## amorphous Fe79Li11P8Ge2 oxide
ML-r²SCAN+rVV10 results
remark: a learned potential made the glass
mean coordination of the cations: 4.76